Learned estimates of DFT results for real and hypothetical materials:

Ti2In2O7 (space group Fd-3m), interstitial hydrogen atom, under the most favorable growth conditions for the defect
functional: ML-r2SCAN with HSE06 band edges
remark: further charges may be stable
formation energy with Fermi level in mid gap: -0.20 eV

ordered MoTe1.5Se0.5 (space group P3m1), native tellurium interstitial, under the most favorable growth conditions for the defect
functional: ML-r2SCAN+rVV10 with HSE06 band edges
remark: further charges may be stable
formation energy with Fermi level in mid gap: 3.89 eV

MgPd2O5 (space group Cmcm), interstitial Pd, in the growth that favours it most
functional: ML-r2SCAN with HSE06 band edges
remark: further charges may be stable
formation energy with Fermi level in mid gap: 1.43 eV

WO2Cl2 (space group Pmc2_1), interstitial hydrogen atom, under the most favorable growth conditions for the defect
functional: ML-r2SCAN+rVV10 with HSE06 band edges
remark: further charges may be stable
formation energy with Fermi level in mid gap: -0.27 eV

NbAl3Ca3Si2O14 (space group P321), oxygen vacancy, under the most favorable growth conditions for the defect
functional: ML-r2SCAN with HSE06 band edges
remark: further charges may be stable
formation energy with Fermi level in mid gap: -0.16 eV

Hf2MgO5 (space group Cmcm), fluorine-for-oxygen substitution, under the most favorable growth conditions for the defect
functional: ML-r2SCAN with HSE06 band edges
remark: further charges may be stable
formation energy with Fermi level in mid gap: -1.13 eV

MgMnSe2 (space group P4/mmm), N on Se's site, in the growth that favours it most
functional: ML-r2SCAN+rVV10 with HSE06 band edges
remark: further charges may be stable
formation energy with Fermi level in mid gap: 1.66 eV

SnBeAsP (space group I2_12_12_1), gallium-for-tin substitution, under the most favorable growth conditions for the defect
functional: ML-r2SCAN with HSE06 band edges
remark: further charges may be stable
formation energy with Fermi level in mid gap: 0.01 eV